Rough figures, taken from calculations and perturbed at random.

Q: What is the approximate r2SCAN energy to transfer the dopant from the In0.25Ga0.75As interior to the interface for beryllium substituted for gallium or indium at the interface between In0.25Ga0.75As and the GaAs(001) substrate (1.56×10¹⁴ cm⁻²)? A: about -0.03 eV.
For the energy to transfer the dopant from the In0.5Ga0.5P interior to the interface for sulfur substituted for arsenic or phosphorus at the interface between In0.5Ga0.5P and the GaAs(001) substrate (1.56×10¹⁴ cm⁻²), the approximate r2SCAN value is about 0.00 eV.
Within approximate r2SCAN, the energy to transfer the dopant from the Al0.25Ga0.75As interior to the interface for Sb substituting for As at the Al0.25Ga0.75As/GaAs(001) heterointerface (1.56×10¹⁴ cm⁻²) comes to about -0.06 eV.
Approximate r2SCAN | S substituting for As at the In0.5Al0.5As/In0.5Ga0.5As(001) heterointerface (1.44×10¹⁴ cm⁻²) | energy to transfer the dopant from the In0.5Ga0.5As interior to the interface | about -0.03 eV
According to approximate r2SCAN, the energy to transfer the dopant from the Si0.75Ge0.25 interior to the interface for B in place of Ge or Si at the interface of Si on Si0.75Ge0.25(001) (0.83×10¹⁴ per cm²) (remark: the alloy is an ordered stand-in) equals 0.06 eV.
The energy to transfer the dopant from the Si0.5Ge0.5 interior to the interface obtained with approximate r2SCAN for As substituting for Ge or Si at the interface between Si0.5Ge0.5 and the Ge(001) substrate (1.55×10¹⁴ cm⁻²) (remark: the alloy is an ordered stand-in) is about 0.1 eV.
This section concerns Se substituting for N at the In0.25Ga0.75N/GaN(0001) heterointerface (2.85×10¹⁴ cm⁻²), whose energy to transfer the dopant from the GaN interior to the interface in approximate r2SCAN is about -0.52 eV.
As for cadmium substituted for gallium or indium at the interface between In0.25Ga0.75As and the GaAs(001) substrate (0.78×10¹⁴ cm⁻²), the energy to transfer the dopant from the In0.25Ga0.75As interior to the interface with approximate r2SCAN comes out at about 0.12 eV.
Going by approximate r2SCAN, the energy of segregation from the silicon interior to the interface for interstitial O at the GaP/Si(001) interface (1.69×10¹⁴ cm⁻²) should be -0.2 eV.
The approximate HSE06 value of the energy of segregation from the silicon interior to the interface for the Ge/Si(001) heterojunction with P on an interfacial Ge or Si site (1.69×10¹⁴ cm⁻²) is about 0.0 eV.
System: interstitial H at the Si0.75Ge0.25/Si(110) interface (1.19×10¹⁴ cm⁻²) (remark: the alloy is an ordered stand-in); functional: approximate HSE06; energy to transfer the dopant from the Si0.75Ge0.25 interior to the interface: 0.01 eV.
When germanium substituted for aluminum or gallium at the interface between Al0.25Ga0.75As and the GaAs(001) substrate (0.78×10¹⁴ cm⁻²) is treated with approximate r2SCAN, the energy to transfer the dopant from the Al0.25Ga0.75As interior to the interface is 0.09 eV.
The approximate HSE06 value of the energy to transfer the dopant from the In0.5Al0.5P interior to the interface for O in place of P at the interface of In0.5Al0.5P on In0.5Ga0.5P(001) (1.55×10¹⁴ per cm²) is 0.0 eV.
Method: approximate r2SCAN; property: energy to transfer the dopant from the GaN interior to the interface; structure: indium substituted for aluminum or gallium at the interface between Al0.25Ga0.75N and the GaN(0001) substrate (2.85×10¹⁴ cm⁻²); value: 0.0 eV.
Approximate r2SCAN | Sc in place of Ga or In at the interface of In0.5Ga0.5P on GaAs(001) (1.56×10¹⁴ per cm²) | energy to transfer the dopant from the In0.5Ga0.5P interior to the interface | 0.04 eV
